Estimated by a model fitted to DFT

According to estimated HSE06, Na(C) diffusing via V(C), q = +1 in SiC (4H) has a migration barrier of 4.11 eV.